Machine-learning estimates for materials that may not exist (not first-principles results):

Calculations on the (100) surface of Bi6TiF22 (P-1) (from the bulk band edges) with ML-hybrid DFT (HSE06) yield an E_vac − E_VBM of 9.3 eV.